compound & symmetry & system & theory & remark & result \\
\hline
Ni7PdGa16S32 & P1 & - & ML-HSE06 with spin-orbit coupling & - & estimated E$_{g}$ 1.39 eV \\
Zn$_{0.4375}$Cd$_{0.5625}$Se–AlAs heterointerface on a (001) InP substrate & - & - & ML-HSE06 + spin-orbit coupling & this method failed a lab check & valence-band offset (Zn$_{0.4375}$Cd$_{0.5625}$Se minus AlAs) -0.53 eV \\
(100)-oriented CsBa$_{3}$O$_{4}$ surface & Pm$\bar{3}$m & - & an ML model of the study of adsorption in HSE06+D4 (starting from r²SCAN's structures) & - & energy change on hydrogen adsorption using the HSE06 hybrid functional with Grimme's D4 dispersion -2.07 eV \\
Zn$_{2}$HfY & P4/mmm & - & ML-r2SCAN meta-GGA & - & bulk elastic modulus 89 GPa \\
Mn$_{3}$K$_{2}$Se$_{4}$ & P2$_{1}$ & - & ML-r2SCAN meta-GGA & - & bulk elastic modulus 24.6 GPa \\
Au$_{5}$Cu$_{9}$ & C2/m & Cu_Au + Au_Cu antisite pair, charge: 0 & ML-r2SCAN meta-GGA & - & energy cost of swapping two nearby atoms 0.01 eV \\
Hf3Zr2F20 & C2/c & - & ML-r2SCAN meta-GGA & - & heat of formation -3.92 eV per atom \\
TlClO3 & R3m & - & ML-r2SCAN meta-GGA & - & effective mass of electrons 0.81 m0 \\
Ba$_{2}$Si$_{2}$As$_{6}$S$_{2}$O$_{19}$ & P$\bar{1}$ & - & ML-r2SCAN meta-GGA & - & heat of formation -1.96 eV per atom \\
AgSnF$_{5}$·H$_{2}$O & Pc & - & ML-r2SCAN meta-GGA & - & shear elastic modulus 9.8 GPa \\
Pt$_{3}$CoV$_{2}$ & Cmmm & - & ML-r2SCAN meta-GGA & - & heat of formation -0.49 eV per atom \\
melt-quenched amorphous TaTiO$_{x}$ (Ta:Ti = 68:32) & - & - & ML-r²SCAN with HSE06's shift & a learned potential made the glass; this method failed a lab check & estimated Tauc band gap 4.34 eV \\
W$_{2}$TiB$_{2}$ & P4/mbm & - & ML-optB86b-vdW & - & estimated E$_{g}$ 0.00 eV \\
CaF$_{2}$ & Fm$\bar{3}$m & Li$_{Ca}$ & ML-HSE06 hybrid DFT & further charges may be stable & (0/+1) defect level above the top of the valence band 0.55 eV \\
SrSi/GaAs(100) interface & - & - & ML-r²SCAN with HSE06 band edges & this method failed a lab check & n-type barrier height 0.41 eV \\
Sr$_{2}$GeS$_{3}$F$_{2}$ & Pnma & - & ML-r2SCAN meta-GGA & - & electronic contribution to the dielectric constant 3.91 \\
Ni2Pt3Cu & P4/mmm & - & ML-r2SCAN meta-GGA & - & plasma frequency 6.44 eV \\
C2/m Al2O3(100) on Fm-3m ThO2(111) & - & - & ML-r²SCAN+rVV10 with HSE06 band edges & - & valence-band offset (Al$_{2}$O$_{3}$ minus ThO$_{2}$) -0.12 eV \\
Os(0001)–CaZrO$_{3}$(001) (orthorhombic perovskite type) interface & - & - & ML-r²SCAN+rVV10 & this method failed a lab check & work of separation 1.65 J m-2 \\
B12GeO20 & I23 & B and Ge on each other's sites, charge: 0 & ML-r2SCAN meta-GGA & - & energy cost of swapping two nearby atoms 0.94 eV \\
CrSi/Ga$_{2}$AsSb(001) interface & - & - & ML-r2SCAN meta-GGA & - & specific interface energy γ$_{i}$ 1.68 J m-2 \\
SrTeO$_{4}$ & C2/c & - & ML-r²SCANh & - & static k value 9.6 \\
CuPd$_{6}$Hf & P4/mmm & - & ML-r2SCAN meta-GGA & - & shear elastic modulus 56 GPa \\
MgCeSr$_{2}$S$_{5}$ & Cmc2$_{1}$ & - & ML-r2SCAN meta-GGA & - & shear elastic modulus 24.8 GPa \\